* Sr4SiTeS in I212121, No. 24: ML-r²SCAN+rVV10 rigidity modulus 22.1 GPa
* FeAl5O9 (1 0 0) in C2/m, No. 12: an ML model of the study of adsorption in HSE06+D4 (starting from r²SCAN's structures) energy change on hydrogen adsorption using the HSE06 hybrid functional with Grimme's D4 dispersion -0.59 eV
* Si8H8CoN4Be2S2 in P21/c, (001) surface, from the bulk band edges: ML-r²SCAN+rVV10 E_vac − E_VBM 4.89 eV
* HfMoO4 in C2/m, (110) surface, from the bulk band edges: ML-DFT-HSE06 E_vac − E_VBM 6.41 eV
* Cs2CeBr6 in Fm-3m, No. 225: ML-r²SCAN+U predicted bandgap energy 1.63 eV
* a-Si0.7Y0.18Zr0.12O1.14N0.51: ML-r²SCAN+rVV10 (remark: a learned potential made the glass) mass density (ρ) 3.52 g/cm3
* Sr5AsP3 in Cm, No. 8: ML-DFT-HSE06 predicted bandgap energy 1.34 eV
* RhSi (110) (P213) contact on BaS (100) (Fm-3m), coincidence cell 2: ML-r²SCAN+rVV10 with HSE06 band edges (remark: this method failed a lab check) electron Schottky barrier 0.94 eV
* MgEr/SiGe (100) metal-semiconductor junction: ML-DFT-r2SCAN interface energy -1.16 J m⁻²
* YCoN2 in R-3m, No. 166, temperature: 300: ML-DFT-r2SCAN direction-averaged phonon thermal conductivity of the isotopically pure crystal at room temperature from the Boltzmann transport equation with r2SCAN 27.3 W m⁻¹ K⁻¹
* Rb2K2CdAs2 in Pmm2: ML-r²SCAN+rVV10 enthalpy of formation -0.49 eV/atom
* Ca2DyInTe4 in Immm, No. 71, at T = 300 K: ML-r²SCAN+rVV10 isotopically pure lattice thermal conductivity 2.31 W m⁻¹ K⁻¹
* Si0.09375Ge0.90625–Si0.625Ge0.375 heterointerface (substrate: Ge(001)): ML-HSE06 + SOC (remark: this method failed a lab check) conduction band offset ΔE_c (positive if lower in Si0.09375Ge0.90625) -0.48 eV
* GdPaO4 (0 0 1) in P4/mmm, No. 123, from the bulk band edges: ML-DFT-HSE06 E_vac − E_VBM 7.09 eV
* W5Si3 (110) (I4/mcm) contact on Bi2MgO6 (101) (P42/mnm): ML-r²SCAN+rVV10 with HSE06 band edges (remark: this method failed a lab check) electron Schottky barrier -1.03 eV
* Rb12Y7ScBr36 in Cm, No. 8: ML-r²SCAN+rVV10 effective mass of electrons 13.9 m₀
* C12H12ClNO3 in P-1, (101) surface: ML-DFT-r2SCAN γ_surf 0.07 J m⁻²
* AlPd2Pt in I4/mmm, No. 139: ML-DFT-r2SCAN ħω_p 5.26 eV
* Al7Ga7AsP14N in I-42d, P on Al's site, in the growth that favours it most: ML-r²SCAN with HSE06 band edges (remark: further charges may be stable) formation energy with the Fermi level at midgap 1.88 eV
* RhGa/ZnSe (001) metal-semiconductor junction: ML-r²SCAN with HSE06 band edges (remark: this method failed a lab check) electron Schottky barrier 1.11 eV
* Y11Al20RuO48 in F222, No. 22: ML-DFT-r2SCAN rigidity modulus 105 GPa
* Pnma InSbS3(001) on Fd-3m ZnGa2O4(110): ML-r²SCAN+rVV10 with HSE06 band edges valence band offset ΔE_v (positive if lower in ZnGa2O4) 1.85 eV
* Na2O (110)/Co (0001) interface: ML-r²SCAN+rVV10 with HSE06 band edges electron Schottky barrier 0.57 eV
* Ca8CTi7O24 in Amm2, No. 38: ML-r²SCANh high-frequency relative permittivity 4.45
* amorphous S71Sc17Ti12 oxide: ML-DFT-HSE06 (remark: a learned potential made the glass) predicted bandgap energy with band tails included 4.40 eV
* InTaO4 (−111)/Cu (001) interface: ML-r²SCAN+rVV10 (remark: this method failed a lab check) interfacial work of separation 1.26 J m⁻²
* Ag2HgSiS4 in I-42m, No. 121, point defect V_Hg, at the chemical potential limit most favorable to the defect: ML-r²SCAN with HSE06 band edges (remark: further charges may be stable) formation energy with the Fermi level at midgap 0.93 eV
* Li2O (111) (Fm-3m) on AlN (11-20) (P63mc): ML-r²SCAN+rVV10 with HSE06 band edges valence band offset ΔE_v (positive if lower in AlN) -0.75 eV
* In0.0625Al0.6875Ga0.25As–AlAs heterointerface (substrate: In0.25Ga0.75As(110)): ML-HSE06 + SOC (remark: this method failed a lab check) conduction band offset ΔE_c (positive if lower in In0.0625Al0.6875Ga0.25As) -0.13 eV
* Ca2PtSnO6 in P21/c, No. 14, point defect Pt_Sn: ML-r²SCAN with HSE06 band edges (remark: further charges may be stable) acceptor ionization energy (-/0) 2.44 eV
* ML InSe on an Ir (100) electrode: ML-r²SCAN+rVV10 unrelaxed work of adhesion 2.04 J m⁻²
* Zn2MoO4(TeO3) in P21, No. 4, point defect Sb_Te: ML-r²SCAN with HSE06 band edges (remark: further charges may be stable) acceptor ionization energy (-/0) 2.05 eV